1. Sb2Al2C in P-3m1: ML-LDA formation energy -0.01 eV per atom
2. C12H18Cl4N4Zn in P-1: ML-r2SCAN+rVV10 formation energy -0.30 eV per atom
3. La2PdIn in P2_1/m: ML-r²SCAN formation energy -0.69 eV per atom
4. C10H6I2 in Pnma: ML-r2SCAN+rVV10 formation energy 0.14 eV per atom
5. Ba3Ca2ZnGa5PdAu4 in Cmcm: ML-r²SCAN formation energy -0.68 eV per atom
6. Ra2ScInSe5 in Cmc2_1: ML-r²SCAN formation energy -1.81 eV per atom
7. Ca16Ni15RhO48 in Cm: ML-r2SCAN+U formation energy -1.83 eV per atom
8. Ac12Ga3N5O10 in Cmc2_1: ML-r2SCAN+rVV10 formation energy -2.56 eV per atom
9. Ni2Te3O12 in Pbcn: ML-r2SCAN+U formation energy -0.93 eV per atom
10. Ti2Nb2Zn5Ni4 in Fm-3m: ML-r²SCAN formation energy -0.25 eV per atom
11. Ba5InCu6Ni4 in I-43m: ML-r²SCAN formation energy -0.01 eV per atom
12. Ba2LaSnS5 in P3: ML-r2SCAN+rVV10 formation energy -1.94 eV per atom